Output of a DFT surrogate.

| crystal | functional | estimated first layer's gap [eV] |
|---|---|---|
| In0.625Ga0.375As0.3125Sb0.6875/GaSb interface, pseudomorphic on InAs(001) | ML-HSE06 with spin–orbit coupling | 0.171 |
| Hg0.3125Cd0.6875S/In0.875Al0.125As0.375P0.625 interface, pseudomorphic on InP(001) | ML-HSE06 with spin–orbit coupling | 1.46 |
| In0.125Al0.5625Ga0.3125N/Al0.3125Ga0.6875N interface, pseudomorphic on ZnO(10−10) | ML-HSE06 with spin–orbit coupling | 3.54 |
| In0.8125Ga0.1875As0.875Sb0.125/In0.625Ga0.375As interface, pseudomorphic on InAs(001) | ML-HSE06 with spin–orbit coupling | 0.166 |
| AlP/Al0.9375Ga0.0625As0.25P0.75 on AlAs(001) | ML-HSE06 with spin–orbit coupling | 1.85 |
| AlSb/In0.75Al0.25As on GaSb(001) | ML-HSE06 with spin–orbit coupling | 1.46 |
| GaP/Al0.75Ga0.25As0.5625P0.4375 interface, pseudomorphic on AlP(110) | ML-HSE06 with spin–orbit coupling | 2.25 |
| AlAs0.25P0.4375Sb0.3125/Si0.75Ge0.25 interface, pseudomorphic on Si0.75Ge0.25(001) | ML-HSE06 with spin–orbit coupling | 1.05 |
| In0.0625Ga0.9375Sb/In0.625Al0.375As0.625P0.375 interface, pseudomorphic on GaSb(001) | ML-HSE06 with spin–orbit coupling | 0.499 |
| In0.75Al0.25As/In0.0625Al0.9375As0.25Sb0.75 interface, pseudomorphic on GaSb(001) | ML-HSE06 with spin–orbit coupling | 0.61 |
| Al0.5Ga0.5As/In0.75Al0.125Ga0.125P interface, pseudomorphic on GaP(001) | ML-HSE06 with spin–orbit coupling | 1.58 |
| In0.375Al0.0625Ga0.5625As/Al0.375Ga0.625As0.5625Sb0.4375 interface, pseudomorphic on ZnSe(110) | ML-HSE06 with spin–orbit coupling | 0.96 |
| In0.5625Ga0.4375As/InAs0.4375P0.5625 interface, pseudomorphic on In0.875Ga0.125As(110) | ML-HSE06 with spin–orbit coupling | 0.341 |
| GaAs0.4375Sb0.5625/GaAs0.375Sb0.625 interface, pseudomorphic on InP(001) | ML-HSE06 with spin–orbit coupling | 0.69 |
| Al0.3125Ga0.6875P/AlAs0.125P0.875 interface, pseudomorphic on Al0.8125Ga0.1875P(001) | ML-HSE06 with spin–orbit coupling | 2.23 |
| In0.6875Al0.3125As/In0.375Al0.5625Ga0.0625P on GaAs(001) | ML-HSE06 with spin–orbit coupling | 1.05 |